Estimated by a model fitted to DFT

a cubic La(100)/HfW₂(110) junction was studied in estimated r2SCAN+rVV10, where its work of separation (WoS) equals 3.3 J/m^2.
Within estimated r2SCAN+rVV10, Cmcm Pd3Te2(010) on Pnma ZrPtGe(100) is found to have a work of separation (WoS) of 3.4 J/m^2.
Within estimated r2SCAN+rVV10, a Cs₂PtCl₆(110)/t-HfO₂(100) junction is found to have a work of separation (WoS) of 0.4 J/m^2.
Within estimated r2SCAN+rVV10, a RuAl(111)/V₂GaC(0001) junction is found to have a work of separation (WoS) of 5.3 J/m^2.
Pmmn TaNi3(001) on P3121 AlPO4(0001) was studied in estimated r2SCAN+rVV10 (remark: this method failed a lab check: work of separation), where its work of separation (WoS) equals 1.6 J/m^2.
Within estimated r2SCAN+rVV10, a DyNiSb(110)/CuGaSe₂(110) junction is found to have a work of separation (WoS) of 1.3 J/m^2.
Cmcm BaZnOS(001) on P-3m1 SnSe2(0001) was studied in estimated r2SCAN+rVV10, where its work of separation (WoS) equals 0.4 J/m^2.
Within estimated r2SCAN+rVV10, a CeO₂(111)/SrCaSi(100) junction is found to have a work of separation (WoS) of 1.3 J/m^2.
Within estimated r2SCAN+rVV10, a W₂B(211)/Mo₅Si₃(110) junction is found to have a work of separation (WoS) of 4.9 J/m^2.
Within estimated r2SCAN+rVV10, a cubic PbTiO₃(100)/KCl(100) junction is found to have a work of separation (WoS) of 0.4 J/m^2.
Within estimated r2SCAN+rVV10, the Sr-terminated SrZrO₃(010) (orthorhombic perovskite structure)/Nb(110) interface (remark: this method failed a lab check: a work of adhesion's change between two substrates) is found to have an interfacial cleavage energy of 1.3 J/m^2.
a NdSe(100)/SrO(100) junction was studied in estimated r2SCAN+rVV10 (remark: this method failed a lab check: work of separation), where its work of separation (WoS) equals 0.6 J/m^2.
Within estimated r2SCAN+rVV10, the HfO₂(001) (baddeleyite structure)/Ce(001) interface (remark: this method failed a lab check: a work of adhesion's change between two substrates) is found to have an interfacial cleavage energy of 2.1 J/m^2.
R-3c Zr3O(10-11) on Pm-3m ScPd3(100) was studied in estimated r2SCAN+rVV10, where its work of separation (WoS) equals 3.9 J/m^2.
Within estimated r2SCAN+rVV10, Pm-3m TmIn3(111) on P-3m1 AgScSe2(10-10) (remark: this method failed a lab check: work of separation) is found to have a work of separation (WoS) of 1.1 J/m^2.
a Cu₂ZnGeTe₄(001)/SrS(100) junction was studied in estimated r2SCAN+rVV10, where its work of separation (WoS) equals 0.7 J/m^2.
Within estimated r2SCAN+rVV10, a Ta₅Si₃(211)/MgCu₂(100) junction is found to have a work of separation (WoS) of 3.3 J/m^2.
the MgTiO₃(0001) (ilmenite structure)/Ti(0001) interface was studied in estimated r2SCAN+rVV10 (remark: this method failed a lab check: a work of adhesion's change between two substrates), where its interfacial cleavage energy equals 2.5 J/m^2.
Within estimated r2SCAN+rVV10, the Ta₃N₅(011) (pseudobrookite structure)/CuAu(101) interface (remark: this method failed its lab check) is found to have an interfacial cleavage energy of 1.3 J/m^2.
Cmcm ZrSi(001) on P6/mmm SrAg5(11-21) was studied in estimated r2SCAN+rVV10, where its work of separation (WoS) equals 2 J/m^2.
Within estimated r2SCAN+rVV10, a SrPd₂(100)/KI(100) junction (remark: this method failed a lab check: work of separation) is found to have a work of separation (WoS) of 0.5 J/m^2.
Within estimated r2SCAN+rVV10, a HfO₂(001) [Pbca]/Ca₂ZnN₂(001) junction is found to have a work of separation (WoS) of 1.6 J/m^2.
Within estimated r2SCAN+rVV10, a NbP(001)/YCo₅(0001) junction is found to have a work of separation (WoS) of 4.2 J/m^2.
Pm-3m TmIn3(110) on F-43m DyNiSb(110) was studied in estimated r2SCAN+rVV10 (remark: this method failed a lab check: work of separation), where its work of separation (WoS) equals 2.1 J/m^2.